Predictions of a model fitted to DFT for materials that may not exist

the La-Li-Zn compound LaLi4Zn2 (space group No. 136) was studied in ML-r2SCAN meta-GGA, where its solar energy absorption of an opaque layer equals 30.5 %.
Within ML-r²SCAN+rVV10, Ba4GeSb2Br11 (space group No. 20) is found to have a solar energy absorption of an opaque layer of 77.5 %.
Within ML-r2SCAN meta-GGA, LaGa5CuBAu2 (space group I-4m2) is found to have a solar energy absorption of an opaque layer of 38.2 %.
Within ML-r2SCAN meta-GGA, IrPd2BGe2 (space group No. 26) is found to have a solar energy absorption of an opaque layer of 47.5 %.
Within ML-r2SCAN meta-GGA, PtSb2Sc (space group No. 166) is found to have a solar energy absorption of an opaque layer of 41.1 %.
the Ti-Mn-Ru compound Ti6MnRu (space group No. 229) was studied in ML-r2SCAN meta-GGA, where its solar energy absorption of an opaque layer equals 43.1 %.
Within ML-r2SCAN meta-GGA, yttrium aluminum gallium phosphide (Y4Al3Ga3P2) (space group No. 35) is found to have a solar energy absorption of an opaque layer of 47.1 %.
Sr2TiNiRu2Al3 (space group Amm2) was studied in ML-r2SCAN meta-GGA, where its solar energy absorption of an opaque layer equals 42.7 %.